Rough figures, taken from calculations and perturbed at random

The Mg_Al-Mg_Al pair in rhombohedral perovskite LaAlO3 was studied in approximate HSE06 (remark: the host may rearrange around Mg_Al–Mg_Al(+1)), where its energy released by the reaction Mg_Al(0) + Mg_Al(+1) → Mg_Al–Mg_Al(+1) equals 0.46 eV.
The F_O-Li_Mg complex in rock-salt MgO was studied in approximate HSE06, where its binding energy (positive if they attract) (between neutral defects) equals 7.34 eV.